ML-r²SCAN gives a-As<sub>0.41</sub>Te<sub>0.34</sub>B<sub>0.14</sub>Sb<sub>0.11</sub> (remark: a learned potential made the glass) a DC dielectric constant of 22.9.
ML-r²SCAN gives Ti3Sn2Te3Se9 [Imm2] a plasma frequency of 2.01 eV.
ML-HSE06 + SOC gives In0.0625Al0.9375As0.6875P0.3125/In0.0625Ga0.9375As on GaAs(001) (remark: this method failed a lab check) a ΔE<sub>v</sub> (In<sub>0.0625</sub>Al<sub>0.9375</sub>As<sub>0.6875</sub>P<sub>0.3125</sub> relative to In<sub>0.0625</sub>Ga<sub>0.9375</sub>As) of -0.68 eV.
ML-r²SCAN+rVV10 with HSE06 band edges predicts that S on the Cd site in cubic ordered CdTe<sub>0.75</sub>S<sub>0.25</sub> [P-43m] (in the growth regime where the defect forms most readily) (remark: further charges may be stable) has a ΔH<sub>f</sub> (E<sub>F</sub> = E<sub>VBM</sub> + E<sub>g</sub>/2) of 2.24 eV.
ML-r²SCAN predicts that monoclinic K<sub>3</sub>NaV<sub>3</sub>NO<sub>12</sub> [C2] (temperature: 300) has an isotopically pure average lattice thermal conductivity at room temperature (r2SCAN, BTE) of 0.59 W m⁻¹ K⁻¹.
ML-HSE predicts that monoclinic AlZn<sub>3</sub>AgW<sub>2</sub>F<sub>18</sub> [P2<sub>1</sub>] has a high-frequency dielectric constant of 2.32.
ML-r²SCAN predicts that a triclinic BaGeF<sub>6</sub>(010) slab [P-1] (from the bulk band edges) has a valence band maximum below the vacuum level of 9.52 eV.
ML-r²SCAN gives a hexagonal Re<sub>3</sub>B<sub>4</sub>(10-12) slab [P6<sub>3</sub>/mmc] a surface energy γ of 3.59 J m-2.
ML-r²SCAN with HSE06 band edges predicts that Al substituting for Mg in triclinic Mg<sub>2</sub>V<sub>2</sub>O<sub>7</sub> (remark: further charges may be stable) has a (0/+1) donor level above the valence band of 3.18 eV.
ML-r²SCAN gives monoclinic YAgSnTe<sub>3</sub> [P2<sub>1</sub>/m] an electron band mass of 0.45 m₀.
ML-r²SCAN+rVV10 gives RuAl(100) on an YAlO<sub>3</sub>(100) substrate (remark: this method failed a lab check) a W<sub>sep</sub> of 2.11 J m-2.
ML-r²SCAN predicts that the (101) surface of Ru3GaGe2 [Cmmm] has a surface energy γ of 1.64 J m-2.